Approximate values from a learned model (not first-principles results).

ML-r2SCAN+rVV10 run on film of hexagonal cadmium sulfide (10-10) on tetragonal tin monoxide (001) finished: shortest nearest-neighbor distance across the interface = 3.07 Å
ML-r2SCAN+rVV10 run on film of cubic ZrRh3 (100) on orthorhombic AlInN2 (010) [wurtzite (10-10)], fit 3 finished: shortest nearest-neighbor distance across the interface = 2.06 Å
ML-r2SCAN+rVV10 run on film of cubic YIr2 (111) on cubic strontium oxide (100), fit 2 finished: shortest nearest-neighbor distance across the interface = 2.16 Å
ML-r2SCAN+rVV10 run on I4/mcm CuAl2(211) on I4/mmm Pt2Si(112) finished: shortest nearest-neighbor distance across the interface = 2.41 Å
ML-r2SCAN+rVV10 run on film of rhombohedral bismuth (0001) on rock-salt potassium fluoride (100) finished: shortest nearest-neighbor distance across the interface = 3.55 Å
ML-r2SCAN+rVV10 run on film of monoclinic Pt6Si5 (001) on cubic tin telluride (100) finished: shortest nearest-neighbor distance across the interface = 2.63 Å
ML-r2SCAN+rVV10 run on film of cubic CoGa (110) on M'-GdTaO4 (001) finished: shortest nearest-neighbor distance across the interface = 1.95 Å
ML-r2SCAN+rVV10 run on film of cubic NiMnSb (100) on orthorhombic platinum tetrafluoride (100) finished: shortest nearest-neighbor distance across the interface = 1.88 Å